Calculated results with some random noise added

The Al_Hf-H_i complex in polar orthorhombic HfO2 was studied in approximate HSE06, where its binding energy (positive if they attract) (Al_Hf(-1) + H_i(+1) → Al_Hf–H_i(0)) equals 1.01 eV.

The first-neighbour pair formed by the O monovacancy and Sr on the Hf sublattice in HfZrO4 (Pc) (an ordered alloy) was studied in approximate HSE06 (remark: the host may rearrange around Sr_Hf–v_O(+2)), where its binding energy associated with Sr_Hf(0) + v_O(+2) → Sr_Hf–v_O(+2) equals 1.08 eV.

Within approximate HSE06, B on Si's site next to Ga on Si's site in quartz (SiO2) (P3221) is found to have a binding energy (positive if they attract) (B_Si(0) + Ga_Si(-1) → B_Si–Ga_Si(-1)) of 0.55 eV.

Mg on Ga's site next to Sc on Ga's site in wurtzite GaN (P63mc) was studied in approximate HSE06, where its complex binding energy with E_F at the conduction band's bottom equals -0.19 eV.